orthorhombic Fe2Cu2Ba4O9 in Pmmm; ML-r²SCAN; maximum local magnetic moment 3.48 Bohr magnetons